Fm3̄m YB₁₂(110)/P6₃/mmc PtSn(101̄0) by ML-r2SCAN+rVV10 (remark: this method failed a lab check) => interface separation energy 2.2 J/m²
Pmn2₁ Ag₃AsS₄(010)/C2/m Hf₂Te(100) by ML-r2SCAN+rVV10 (remark: this method failed a lab check) => interface separation energy 2.0 J/m²
P4/nmm BaZrN2(001) on Pm-3m CaZrO3(100), fit 2 by ML-r2SCAN+rVV10 (remark: this method failed a lab check) => interface separation energy 1.7 J/m²
Fd3̄m LaRh₂(100)/P3̄m1 Ge₂Sb₂Te₅(0001) by ML-r2SCAN+rVV10 (remark: this method failed a lab check) => interface separation energy 2.1 J/m²
P6₄22 TaSi₂(101̄0)/Cmc2₁ Al₄CO₄(110) by ML-r2SCAN+rVV10 (remark: this method failed a lab check) => interface separation energy 1.6 J/m²
F4̄3m CdSe(111)A/I4/mmm Ca₄As₂O(101) by ML-r2SCAN+rVV10 (remark: this method failed a lab check) => interface separation energy 1.2 J/m²
Fm3̄m Au(100)/F4̄3m GaSb(110) by ML-r2SCAN+rVV10 (remark: this method failed a lab check) => interface separation energy 1.5 J/m²
Fm3̄m KCl(100)/I4/mmm OsAl₂(001), lattice match 2 by ML-r2SCAN+rVV10 (remark: this method failed a lab check) => interface separation energy 0.4 J/m²
Pm3̄m SrTl(110)/F4̄3m CdTe(110) by ML-r2SCAN+rVV10 (remark: this method failed a lab check) => interface separation energy 1.1 J/m²
Fm3̄m MgO(100)/R32 Ni₃S₂(213̄1) by ML-r2SCAN+rVV10 (remark: this method failed a lab check) => interface separation energy 0.7 J/m²
P6₂22 CrSi₂(101̄0)/Pm3̄m LaAlO₃(110), lattice match 2 by ML-r2SCAN+rVV10 (remark: this method failed a lab check) => interface separation energy 1.9 J/m²
Pm3̄m PrMg(110)/Pnma NaMgF₃(001) by ML-r2SCAN+rVV10 (remark: this method failed a lab check) => interface separation energy 0.9 J/m²
Pnma Sb₂Se₃(100)/Fm3̄m Ir(111) by ML-r2SCAN+rVV10 (remark: this method failed a lab check) => interface separation energy 1.8 J/m²
Pnma BaBr₂(001)/P4/mbm Hf₃Si₂(100) by ML-r2SCAN+rVV10 (remark: this method failed a lab check) => interface separation energy 1.0 J/m²
P6₃/mmc Ru₂B₃(101̄0)/Fm3̄m PbSe(100) by ML-r2SCAN+rVV10 (remark: this method failed a lab check) => interface separation energy 1.4 J/m²
C2/c Cu₆Sn₅(100)/Fm3̄m TiC(100) by ML-r2SCAN+rVV10 (remark: this method failed a lab check) => interface separation energy 1.8 J/m²
Pnnm PtGe2(110) on P63/mmc Ru(0001) by ML-r2SCAN+rVV10 (remark: this method failed a lab check) => interface separation energy 3.1 J/m²
Fm3̄m Na₂Te(110)/F4̄3m BN(100) by ML-r2SCAN+rVV10 (remark: this method failed a lab check) => interface separation energy 0.7 J/m²
P-3m1 Hf2N2S(01-11) on Cc Cu2GeSe3(010) by ML-r2SCAN+rVV10 (remark: this method failed a lab check) => interface separation energy 0.8 J/m²
F-43m ScNiSb(100) on R-3 BaSnF6(10-10) by ML-r2SCAN+rVV10 (remark: this method failed a lab check) => interface separation energy 1.0 J/m²
P6₃mc InN(112̄0)/Ccce AuSn₄(010) by ML-r2SCAN+rVV10 (remark: this method failed a lab check) => interface separation energy 1.4 J/m²
Pm-3m SrTiO3(110) on P6422 TaSi2(0001) by ML-r2SCAN+rVV10 (remark: this method failed a lab check) => interface separation energy 1.8 J/m²
P-6m2 TaN(10-11) on P21/c SrNb2O6(010) by ML-r2SCAN+rVV10 (remark: this method failed a lab check) => interface separation energy 2.8 J/m²
R3̄m RbHoS₂(0001)/F4̄3m InSb(100) by ML-r2SCAN+rVV10 (remark: this method failed a lab check) => interface separation energy 0.3 J/m²
Pm3̄m K₃OI(110)/P4/nmm HfSiS(001) by ML-r2SCAN+rVV10 (remark: this method failed a lab check) => interface separation energy 0.4 J/m²
R-3m Sb2Te3(0001) on Cmcm Ta3N5(001) by ML-r2SCAN+rVV10 (remark: this method failed a lab check) => interface separation energy 0.5 J/m²
P6₃/mmc InSe(0001)/Pa3̄ PtAs₂(100) by ML-r2SCAN+rVV10 (remark: this method failed a lab check) => interface separation energy 0.3 J/m²
Cmcm YGe(010)/Fm3̄m Li₃Sb(111), lattice match 2 by ML-r2SCAN+rVV10 (remark: this method failed a lab check) => interface separation energy 1.0 J/m²
Pm3̄m Ni₃Si(110)/I4/mmm Ba₄Sb₂O(001) by ML-r2SCAN+rVV10 (remark: this method failed a lab check) => interface separation energy 1.8 J/m²
Fm-3m LiF(100) on I4/mmm MoSi2(001) by ML-r2SCAN+rVV10 (remark: this method failed a lab check) => interface separation energy 0.4 J/m²
Fd-3m LaRh2(110) on P2/c GdTaO4(001) by ML-r2SCAN+rVV10 (remark: this method failed a lab check) => interface separation energy 1.7 J/m²
P4₁2₁2 SiO₂(100)/F4̄3m ScNiSb(110) by ML-r2SCAN+rVV10 (remark: this method failed a lab check) => interface separation energy 2.4 J/m²